Estimates from a network trained on simulations for materials that may not exist

[ML-r2SCAN] amorphous Ta88Bi12 oxide (remark: a learned potential made the glass): static dielectric constant = 20.6
[ML-r2SCAN] 68ZnO·23HfO2·9MgO glass (remark: a learned potential made the glass): static dielectric constant = 14.6
[ML-r2SCAN] Hf14P86 glass (remark: a learned potential made the glass): static dielectric constant = 15.3
[ML-r2SCAN] amorphous Hf59Al41 oxynitride with 85% N (remark: a learned potential made the glass): static dielectric constant = 19.9
[ML-r2SCAN] Si49H51 glass (at.%, mass density 1.923 g cm⁻³) (remark: a learned potential made the glass): static dielectric constant = 9.5
[ML-r2SCAN] a-Hf-Zr-Te-O-N (cation ratio Hf:Zr:Te = 74:15:11, N/(N+O) = 0.17) (remark: a learned potential made the glass): static dielectric constant = 21.8
[ML-r2SCAN] Si0.65Na0.35O0.738N0.492 glass (remark: a learned potential made the glass): static dielectric constant = 7.02
[ML-r2SCAN] 32.4SiO2·27.9HfO2·27.9ZnO·11.7Ta2O5 glass (remark: a learned potential made the glass): static dielectric constant = 11.9
[ML-r2SCAN] 68.4MgO·24.6TiO2·7Ga2O3 glass (remark: a learned potential made the glass): static dielectric constant = 14.0
[ML-r2SCAN] Si0.91Al0.09O0.235N1.147 glass (remark: a learned potential made the glass): static dielectric constant = 8.1
[ML-r2SCAN] amorphous Zr57Ti43 oxide (remark: a learned potential made the glass): static dielectric constant = 26.2
[ML-r2SCAN] amorphous Si38Ge38Ir13Ta11 oxide (remark: a learned potential made the glass): static dielectric constant = 6.25
[ML-r2SCAN] amorphous Hf48Si28Zr24 oxide (remark: a learned potential made the glass): static dielectric constant = 14.3
[ML-r2SCAN] amorphous Ge29As24Ni17Ag30 (remark: a learned potential made the glass): static dielectric constant = 22.8
[ML-r2SCAN] Ag45S55 glass (remark: a learned potential made the glass): static dielectric constant = 16.9
[ML-r2SCAN] Ni60N9O5H26 glass (mass density 2.322 g cm⁻³) (remark: a learned potential made the glass): static dielectric constant = 14.9
[ML-r2SCAN] 85.7SiO2·10.3La2O3·4P2O5 glass (remark: a learned potential made the glass): static dielectric constant = 6.65
[ML-r2SCAN] amorphous Ni52Ba48 oxynitride with 5% N (remark: a learned potential made the glass): static dielectric constant = 14.4
[ML-r2SCAN] In16Ge33Se51 glass (remark: a learned potential made the glass): static dielectric constant = 23.2
[ML-r2SCAN] 70ZnO·24TiO2·6GeO2 glass (remark: a learned potential made the glass): static dielectric constant = 16.2
[ML-r2SCAN] 63.6SnO2·24.6SiO2·9.2ZnO·2.6In2O3 glass (remark: a learned potential made the glass): static dielectric constant = 11.8
[ML-r2SCAN] amorphous Hf94Mo6 oxide (remark: a learned potential made the glass): static dielectric constant = 19.0
[ML-r2SCAN] Ge29Si17P8Te46 glass (remark: a learned potential made the glass): static dielectric constant = 20.7
[ML-r2SCAN] Mg43Ta40H17 glass (mass density 2.366 g cm⁻³) (remark: a learned potential made the glass): static dielectric constant = 16.0